MgPd5Sc [P4/mmm], (001) slab; ML-RPBE; E_ads(O) from RPBE 0.82 eV
Co4Mg3Mn3Y8 [C2/c]; ML-PBEsol; elastic shear modulus 27.8 GPa